Estimated by a model fitted to DFT

## baddeleyite-type hafnium oxide, defect pair of a Hf vacancy defect and Ni at an interstitial site
ML-HSE06 hybrid DFT results
binding energy E_b (> 0 is attractive) for Vac(Hf)[4-] + Niᵢ[0] → (Vac(Hf)-Niᵢ)[4-]: 2.06 eV

## HfZrO4 (Pc), Sc on Hf's site next to a vacancy of Hf, an ordered alloy
surrogate HSE06 hybrid DFT results
binding energy E_b (> 0 is attractive) for Sc(Hf)[0] + Vac(Hf)[0] → (Sc(Hf)-Vac(Hf))[0]: 0.74 eV

## c-silicon, defect pair of substitutional Pt and Cr at an interstitial site
estimated HSE06 hybrid DFT results
binding energy E_b (> 0 is attractive) for Pt(Si)[-] + Crᵢ[+] → (Pt(Si)-Crᵢ)[0]: 1.33 eV

## 3C-silicon carbide, defect pair of Ge replacing Si and O replacing C
estimated HSE06 hybrid DFT results
binding energy E_b (> 0 is attractive) for neutral defects: 0.31 eV

## α-alumina, defect pair of Ga replacing Al and N replacing O
ML-predicted HSE06 hybrid DFT results
binding energy E_b (> 0 is attractive) for Ga(Al)[0] + N(O)[+] → (Ga(Al)-N(O))[+]: 0.21 eV

## alpha-quartz silica (P3₂21), defect pair of S replacing O and Sc replacing Si
ML-HSE06 hybrid DFT results
binding energy E_b (> 0 is attractive) for S(O)[+] + Sc(Si)[0] → (S(O)-Sc(Si))[+]: 2.84 eV

## cubic zinc selenide, defect pair of Ti replacing Zn and a Zn vacancy defect
ML-predicted HSE06 hybrid DFT results
binding energy E_b (> 0 is attractive) for neutral defects: 2.95 eV

## zinc-blende indium phosphide, defect pair of a P vacancy defect and F at an interstitial site
surrogate HSE06 hybrid DFT results
binding energy E_b (> 0 is attractive) for Vac(P)[+] + Fᵢ[+] → (Vac(P)-Fᵢ)[2+]: 1.57 eV

## wurtzite gallium nitride, defect pair of As replacing Ga and Cl at an interstitial site
ML-HSE06 hybrid DFT results
binding energy E_b (> 0 is attractive) for Fermi level at the conduction band minimum: 0.92 eV

## CuAu-type InGaAs₂, defect pair of Ca replacing In and a Ga vacancy defect, an ordered alloy
estimated HSE06 hybrid DFT results
binding energy E_b (> 0 is attractive) for Ca(In)[-] + Vac(Ga)[-] + 2 h⁺ → (Ca(In)-Vac(Ga))[0]: 0.4 eV

## 2H-MoS2 (P63/mmc), I on S's site next to Ti on Mo's site
surrogate HSE06 hybrid DFT results
binding energy E_b (> 0 is attractive) for I(S)[+] + Ti(Mo)[2-] → (I(S)-Ti(Mo))[-]: 1.18 eV

## bixbyite indium oxide (Ia-3), defect pair of P replacing In and Fe at an interstitial site
estimated HSE06 hybrid DFT results
binding energy E_b (> 0 is attractive) for P(In)[0] + Feᵢ[+] → (P(In)-Feᵢ)[+]: 1.29 eV

## wurtzite aluminum nitride, defect pair of Ta replacing Al and Li at an interstitial site
surrogate HSE06 hybrid DFT results
binding energy E_b (> 0 is attractive) for neutral defects: 1.49 eV

## zinc-blende GaAs (F-43m), Hf on Ga's site next to a vacancy of As
ML-HSE06 hybrid DFT results
binding energy E_b (> 0 is attractive) for neutral defects: 1.59 eV

## β-silicon nitride, defect pair of S replacing N and a N vacancy defect
ML-predicted HSE06 hybrid DFT results
binding energy E_b (> 0 is attractive) for S(N)[-] + Vac(N)[2-] → (S(N)-Vac(N))[3-]: 1.41 eV

## MgO (Fm-3m), Nb on Mg's site next to interstitial Cu
ML-HSE06 hybrid DFT results
binding energy E_b (> 0 is attractive) for Nb(Mg)[0] + Cuᵢ[-] → (Nb(Mg)-Cuᵢ)[-]: 1.09 eV

## cubic Sc2O3 (Ia-3), Fe on Sc's site next to La on Sc's site
ML-HSE06 hybrid DFT results
binding energy E_b (> 0 is attractive) for Fe(Sc)[2-] + La(Sc)[0] → (Fe(Sc)-La(Sc))[2-]: 0.38 eV

## zinc-blende ZnTe, defect pair of Na replacing Zn and C at an interstitial site
ML-predicted HSE06 hybrid DFT results
binding energy E_b (> 0 is attractive) for Na(Zn)[-] + Cᵢ[+] → (Na(Zn)-Cᵢ)[0]: 0.78 eV

## h-BN (P63/mmc), F on N's site next to interstitial Ni
ML-predicted HSE06 hybrid DFT results
binding energy E_b (> 0 is attractive) for neutral defects: 2.14 eV

## ceria (CeO₂), defect pair of Mg replacing Ce and an O vacancy defect
ML-estimated HSE06 hybrid DFT results
binding energy E_b (> 0 is attractive) for Mg(Ce)[0] + Vac(O)[2+] → (Mg(Ce)-Vac(O))[2+]: 0.9 eV

## zircon-type hafnium silicate, defect pair of Mo replacing Si and Ti replacing Si
ML-HSE06 hybrid DFT results
binding energy E_b (> 0 is attractive) for Mo(Si)[2+] + Ti(Si)[0] → (Mo(Si)-Ti(Si))[2+]: 0.07 eV

## 2H-WSe2 (P63/mmc), Ag on W's site next to interstitial O
ML-predicted HSE06 hybrid DFT results
binding energy E_b (> 0 is attractive) for Fermi level at the valence band maximum: 0.4 eV

## InGaZnO4 (P2/m), Fe on Ga's site next to Mg on In's site, an ordered alloy
estimated HSE06 hybrid DFT results
binding energy E_b (> 0 is attractive) for Fermi level at the conduction band minimum: -0.19 eV

## anatase TiO2 (I41/amd), interstitial Cl next to interstitial H
ML-HSE06 hybrid DFT results
binding energy E_b (> 0 is attractive) for Clᵢ[0] + Hᵢ[+] → (Clᵢ-Hᵢ)[+]: 0.17 eV